# Machine-learning estimates for real and hypothetical materials (not first-principles results)

- Dy$_3$SnB(310) surface (space group Pm$\bar{3}$m): ML-PBEsol surface energy 1.39 J/m²
- Pt$_2$GaNi$_3$(0001) surface (space group R$\bar{3}$m): ML-r2SCAN surface energy 1.39 J/m²